# Machine-learning estimates for materials that may not exist (not simulated directly)

Hf3Sc2O3 (P63/mmc), neutral vacant hafnium site (Va_Hf), Hf-rich by ML-DFT-r2SCAN -> formation energy E_f 2.40 eV
ordered WAs2Te1.5Se0.5 (Pm), interstitial hydrogen (H_i), in the growth that favours it most by ML-r2SCAN+rVV10 with HSE06 band edges (remark: further charges may be stable) -> defect formation enthalpy with the Fermi energy at midgap 1.32 eV
RaZn2As2O8 (P21/c) by ML-DFT-HSE06 -> formation energy -1.77 eV per atom
Sb2As4S9 (P-1) by ML-r2SCAN+rVV10 -> elastic shear modulus 9.3 GPa